README: all listed values are machine-learned estimates of what the stated method would give and should not be cited as calculations or measurements. Some random noise has been added.

At the surrogate HSE06 level, the neutral-state binding energy for the Re_Mo substitutional defect paired with one F atom adsorbed on the sheet at nearest-neighbour distance in monolayer MoS2 is about 1.3 eV.
Surrogate HSE06 predicts the complex binding energy (sum of the two neutral formation energies minus that of the neutral pair) for Te substituting for O immediately neighbouring the Br-on-O substitution in rock-salt MgO to be about 0.30 eV.
Based on surrogate HSE06, the pair binding energy (neutral charge states, negative if unbound) for a pair of adjacent defects in monoclinic ZrO2 comprising the Co interstitial and an interstitial Ag atom is estimated at about 0.0 eV.
For the defect binding energy (pair and separate parts all uncharged, positive means bound) of the nearest-neighbour configuration of one Al atom in place of a host Ge atom and the Nb-on-Ge substitution in quartz-type GeO2, surrogate HSE06 yields 4.5 eV.
Entry for WS2 (P63/mmc) containing the Co_W substitutional defect and the O_S substitutional defect as nearest neighbours (remark: all defects neutral): surrogate HSE06 defect-defect binding energy = about 0.25 eV.
Estimated association energy (energy released on pairing, with all species neutral) for the first-neighbour pair formed by As substituting for Si and Se occupying one O site in SiO2 (surrogate HSE06): 1.1 eV.
Checked the surrogate HSE06 neutral-pair binding energy (positive when the pair is more stable than its separate neutral parts) for Si on the O sublattice and one Cu atom in an interstitial position side by side in Cu2O (Pn-3m) and got about 1.6 eV.
Property: pairwise binding energy; system: a single Zn interstitial and substitutional Cl on the Se site in adjacent positions in the zinc-blende ZnSe lattice (remark: all defects neutral); surrogate HSE06 value: about 0.4 eV.
The table lists the surrogate HSE06 pairwise binding energy for Y on the Ce sublattice with the Ce monovacancy as its nearest neighbour in CeO2 (remark: all defects neutral) as about -0.7 eV.
Note on a single S atom replacing C in the first coordination shell of Hf at an interstitial site in 3C-SiC: complex binding energy (sum of the two neutral formation energies minus that of the neutral pair) with surrogate HSE06 is -0.06 eV.
Surrogate HSE06 predicts the pair dissociation energy (energy needed to split the neutral pair into isolated neutral defects) for the C interstitial directly beside the Zn interstitial in InP to be 1.8 eV.
If surrogate HSE06 is used for a single Al adatom captured by a vacancy left by a missing W atom in monolayer WS2 (remark: all defects neutral), the resulting pairwise binding energy is 4.71 eV.
System: W at a site normally held by C as a nearest neighbour of the Mn_i defect in diamond; functional: surrogate HSE06; pairing energy (isolated neutral defects minus neutral pair, positive if bound): 5.0 eV.
This section concerns a single Mg atom replacing Zn with the Mn interstitial as its nearest neighbour in ZnTe (F-43m), whose neutral binding energy (referenced to the two isolated neutral defects, positive if pairing is favoured) in surrogate HSE06 is about 0.7 eV.
Modelling the nearest-neighbour configuration of Re at a site normally held by Al and As substituting for O in θ-Al2O3 with surrogate HSE06, one finds that the association energy (energy released on pairing, with all species neutral) is about 1.6 eV.
At the surrogate HSE06 level, the binding energy (cost of moving the two defects far apart, all species neutral) for a pair of adjacent defects in zinc-blende GaP comprising Sb substituting for P and Ag occupying one Ga site is 0.30 eV.
